Estimates for ideal, clean interfaces

Compound  Theory  Remark  Ideal work of separation (W$_{sep}$) [J/m²]
Pnma NiSi(111) on P42/mnm MnF2(101)  ML-predicted r2SCAN+rVV10  this method failed a lab check: work of separation  0.9
TiH$_{2}$(101) grown on Ag$_{2}$ZnSnS$_{4}$(001)  ML-predicted r2SCAN+rVV10  this method failed a lab check: work of separation  0.77
Ti$_{5}$Al$_{2}$C$_{3}$(0001) grown on Na$_{2}$PtO$_{2}$(011)  ML-predicted r2SCAN+rVV10  this method failed a lab check: work of separation  1.92
Ir$_{2}$P(100) grown on Ru(0001)  ML-predicted r2SCAN+rVV10  -  5.46